BiGa2S4 (space group #126) was studied in ML-DFT-r2SCAN, where its electron effective mass m* equals 2.17 m0.
Within an ML model of a dielectric-dependent hybrid + SOC, the BaxPb1−xHfO3 (x = 0.5)/Ba0.5Pb0.5Hf0.5Ti0.5O3 heterojunction on LSAT(001) (remark: this method failed a lab check) is found to have a conduction band offset of Ba0.5Pb0.5Hf0.5Ti0.5O3 with respect to Ba0.5Pb0.5HfO3 of -0.32 eV.
Within ML-r2SCAN+rVV10, TiGa2Bi2RuS10 (space group #1) is found to have an electron effective mass m* of 2.31 m0.
HgAu2F8 (space group Pnnm) was studied in ML-DFT-r2SCAN, where its shear modulus equals 11.0 GPa.
the LaZn4/H-terminated diamond(001) contact was studied in ML-r2SCAN with HSE06 band edges (remark: this method failed a lab check), where its Schottky barrier to the conduction band equals 4.17 eV.
Within ML-DFT-r2SCAN, the Ta3Pt/HfO2 interface (remark: a learned potential made the glass; this method failed a lab check) is found to have an effective work function (EWF) of 3.80 eV.
Th2SbON (space group #119) was studied in ML-DFT-HSE06, where its ion-clamped dielectric constant equals 11.2.
La2NiThO6 (space group P21/c) was studied in ML-r2SCAN+U, where its E_f equals -3.37 eV/atom.
the Si0.1875Ge0.78125Sn0.03125/GaAs heterojunction on GaAs(110) was studied in ML-HSE06 + SOC (remark: this method failed a lab check), where its conduction band offset of GaAs with respect to Si0.1875Ge0.78125Sn0.03125 equals 0.02 eV.
Pr vacancy in Pr2Sr3As4 (space group P21/c) (in the growth that favours it most) was studied in ML-r2SCAN+rVV10 with HSE06 band edges (remark: further charges may be stable), where its ΔHf (EF = E_VBM + Eg/2) equals 2.25 eV.
Within ML-r2SCAN+rVV10, CaBi2 (space group #12) is found to have a shear modulus of 15.7 GPa.
Within ML-optB86b-vdW, CsCu2Sb (space group P4/nmm) is found to have an estimated bandgap of 0.00 eV.
Within ML-r2SCAN+rVV10, Pmc21 AlGaN2(100) [wurtzite (11-20)] on P21/m Ta2Se3(10-1), coincidence cell 2 (remark: this method failed a lab check) is found to have an interfacial work of separation of 0.56 J m-2.
Within ML-DFT-r2SCAN, Ag6SbAsSe6 (space group #15) is found to have an electron effective mass m* of 0.42 m0.
Within ML-r2SCAN+rVV10, Pt(111) on top of B-terminated Mo2B(001) (CuAl2 structure) (remark: this method failed a lab check) is found to have an interfacial work of separation of 4.52 J m-2.
Li2MnTe2 (space group P-3m1) was studied in ML-DFT-r2SCAN, where its E_f equals -0.89 eV/atom.
the In0.0625Al0.8125Ga0.125As/GaAs heterojunction on GaAs(110) was studied in ML-HSE06 + SOC (remark: this method failed a lab check), where its conduction band offset of GaAs with respect to In0.0625Al0.8125Ga0.125As equals -0.16 eV.
Within ML-r2SCAN+U, NiPd2F8 (space group #35) (remark: without LO-TO splitting) is found to have an ω_max(Γ) of 594 cm-1.
the LaScO3/LaAlxSc1−xO3 (x = 0.25) heterojunction on SrZr0.5Sn0.5O3(001) was studied in an ML model of a dielectric-dependent hybrid + SOC (remark: this method failed a lab check), where its conduction band offset of LaAl0.25Sc0.75O3 with respect to LaScO3 equals 0.05 eV.
Within ML-DFT-r2SCAN, Ni and Ta on each other's sites in TaNiC2 (space group Amm2) (charge: 0) is found to have a formation energy of a close antisite pair of 3.43 eV.
A neutral K monovacancy in KMo2(PO4)3 (space group #5) (K-rich limit) was studied in ML-DFT-r2SCAN, where its defect formation enthalpy ΔHf equals 3.89 eV.
Within ML-r2SCAN+rVV10, the (1 0 2) face of chalcopyrite BeSnP2 is found to have a surface energy per unit area of 1.17 J m-2.
PFeO3 (space group R3c) was studied in ML-DFT-r2SCAN, where its εs equals 9.2.
Within ML-r2SCAN+rVV10, Au(C4H4N8)(SCN)2·2H2O (space group #2) is found to have a bulk modulus B0 of 17.5 GPa.
Within ML-DFT-r2SCAN, ordered CuIn0.5Ga0.5Se0.5S1.5 (space group #1) is found to have an electron effective mass m* of 0.135 m0.
AlTiSbO6 (space group P42nm) was studied in ML-r2SCAN+U, where its bulk modulus B0 equals 230 GPa.
Within ML-HSE06, on the structure from r2SCANh, AgTaSe5 (space group P21/c) is found to have a high-frequency dielectric constant (HSE06) of 9.4.
the Si1−xGex (x = 0.1875)/Ge1−xSnx (x = 0.03125) heterojunction on Ge(001) was studied in ML-HSE06 + SOC (remark: this method failed a lab check), where its valence band offset of Si0.8125Ge0.1875 with respect to Ge0.96875Sn0.03125 equals -0.50 eV.
Within ML-DFT-r2SCAN, Ca3ReN3 (space group #111) is found to have an estimated bandgap of 0.00 eV.
Sr8SnPbO12 (space group R-3c) (at 300 K) was studied in ML-DFT-r2SCAN, where its isotope-pure lattice thermal conductivity (LTC) equals 3.3 W/m·K.
Within ML-r2SCAN+rVV10, C17H12ClNO2 (space group P-1) is found to have an E_f of -0.10 eV/atom.
Within ML-r2SCAN+rVV10, amorphous Bi66Mg21Al13 oxide (remark: a learned potential made the glass) is found to have a mass density ρm of 7.24 g/cm³.